Estimated by a model fitted to DFT

ML-r²SCAN+rVV10 gives P63/mmc TaS2(0001) on Cmcm Ca3VN3(010) (remark: this method failed a lab check: work of separation) a work of separation of 1.51 J/m2.
ML-r²SCAN+rVV10 predicts that Fm-3m Ir(100) on Fd-3m LaNi2(111) has a work of separation of 4.11 J/m2.
ML-r²SCAN+rVV10 gives R-3m SrUO4(01-12) on C2/m Y2Si2O7(110) a work of separation of 1.35 J/m2.
ML-r²SCAN+rVV10 predicts that a hexagonal MgB2(0001)/Cu3Au-type NbIr3(111) stack has a work of separation of 5.7 J/m2.
ML-r²SCAN+rVV10 predicts that Pnma PdSi(101) on Pm-3m ZrIr3(100) has a work of separation of 4.4 J/m2.
ML-r²SCAN+rVV10 gives a tetragonal PdHg(110)/cubic Laves phase YNi2(111) stack a work of separation of 2.83 J/m2.
ML-r²SCAN+rVV10 predicts that P-3m1 PtTe2(0001) on Fm-3m Pd(110) has a work of separation of 2.11 J/m2.
ML-r²SCAN+rVV10 predicts that a cubic LaRh2(111)/cubic LaNi2(111) stack has a work of separation of 3.18 J/m2.
ML-r²SCAN+rVV10 gives a tetragonal ZrSiSe(001)/hexagonal YCuO2(10-10) stack (remark: this method failed a lab check: work of separation) a work of separation of 0.89 J/m2.
ML-r²SCAN+rVV10 gives an orthorhombic BaPd(010)/hexagonal TiB2(10-11) stack a work of separation of 1.32 J/m2.
ML-r²SCAN+rVV10 gives Fm-3m Ac(111) on Fm-3m Yb(111) a work of separation of 1.49 J/m2.
ML-r²SCAN+rVV10 gives a tetragonal MoSi2(001)/cubic CsHgF3(100) stack (remark: this method failed a lab check: work of separation) a work of separation of 2.7 J/m2.
ML-r²SCAN+rVV10 predicts that a tetragonal FePt(101)/trigonal Mg3Sb2(10-11) stack (remark: this method failed a lab check: work of separation) has a work of separation of 1.7 J/m2.
ML-r²SCAN+rVV10 gives a tetragonal Cu2ZnGeSe4(001)/orthorhombic CuSbS2(001) stack a work of separation of 0.62 J/m2.
ML-r²SCAN+rVV10 predicts that a Be(0001)/MoN(10−11) stack (remark: this method has passed no lab check, and failed one on pairs that react) has a work of separation of 3.39 J/m2.
ML-r²SCAN+rVV10 gives a cubic VN(100)/tetragonal CrO2(100) stack a work of separation of 2.34 J/m2.
ML-r²SCAN+rVV10 gives P-31c Ti3O(10-11) on P63/mmc V2AlC(0001) a work of separation of 4.23 J/m2.
ML-r²SCAN+rVV10 gives a face-centered cubic Au(110)/rhombohedral RbNdO2(10-14) stack (remark: this method failed a lab check: work of separation) a work of separation of 0.96 J/m2.
ML-r²SCAN+rVV10 gives a tetragonal Ta2Ni(101)/tetragonal NbPd3(101) stack a work of separation of 5.5 J/m2.
ML-r²SCAN+rVV10 predicts that a hexagonal LaZn5(11-21)/ζ-Fe2N-type W2C(111) stack has a work of separation of 3.4 J/m2.
ML-r²SCAN+rVV10 gives a TiAl3-type NbGa3(112)/tetragonal Ni2B(101) stack a work of separation of 3.66 J/m2.
ML-r²SCAN+rVV10 gives P4/mmm CoPt(101) on P42/mnm FeGa3(111) (remark: this method failed a lab check: work of separation) a work of separation of 2.95 J/m2.
ML-r²SCAN+rVV10 predicts that a 413 MAX phase AlTi4N3(0001)/orthorhombic HfTe5(010) stack has a work of separation of 2.13 J/m2.
ML-r²SCAN+rVV10 gives a CsCl-type YbPd(110)/orthorhombic Sc2Te3(001) stack (remark: this method failed a lab check: work of separation) a work of separation of 1.23 J/m2.